Learned estimates of DFT results for materials that may not exist (not calculations)

C2/m CoGe(001) on Pnma YF3(010) was studied in ML-r2SCAN+rVV10 with HSE06 band edges (remark: this method failed a lab check), where its Schottky barrier to the conduction band equals 3.48 eV. Ag alloyed with Zn (T = 500 K) was studied in ML-r2SCAN meta-GGA, where its free energy of grain boundary segregation equals -0.14 eV. The (111) surface plane of pyrite-type SiN2 was studied in ML-r2SCAN+D4, where its IP equals 6.27 eV. Within ML-r2SCAN meta-GGA, CaTaSi3BO10 in Cmc2_1, no. 36 (remark: without LO-TO splitting) is found to have a highest phonon wavenumber at q = 0 (without LO–TO splitting) of 1224 cm^-1. Within an ML model of the study of adsorption in HSE06+D4 (starting from r2SCAN+rVV10's structures), the (100) surface plane of CsLi2B3As2P2 in C2/c, no. 15 is found to have a sulfur adsorption energy E_ads at the HSE06-D4 level of -0.51 eV. Pa-3 CoS2(100) on P3121 Te(10-10) was studied in ML-r2SCAN+rVV10 with HSE06 band edges (remark: this method failed a lab check), where its Schottky barrier to the conduction band equals 0.34 eV. LiNb4VO9F8 in P2_1/c, no. 14 was studied in ML-rev-vdW-DF2, where its formation enthalpy equals -2.92 eV/atom. monolayer Bi2Te3 on IrO2(110) was studied in ML-r2SCAN+rVV10 with HSE06 band edges (remark: this method failed a lab check), where its Schottky barrier to the conduction band equals -0.32 eV. Within ML-r2SCAN meta-GGA, Y3Zn3Al in C2/m, no. 12 is found to have a shear modulus G of 36.4 GPa. Within ML-r2SCAN+rVV10, In4AlAs5 in R3m, no. 160 is found to have a shear modulus G of 31.0 GPa. Iridium on the selenium site (Ir_Se) in MgSe2 in Pa-3, no. 205 was studied in ML-r2SCAN with HSE06 band edges (remark: further charges may be stable), where its (-1/0) level relative to the valence band maximum equals 1.30 eV. RbBiTiTe4 in P2_1/c, no. 14 was studied in ML-r2SCAN and r2SCAN+rVV10, where its high-frequency dielectric constant equals 13.5.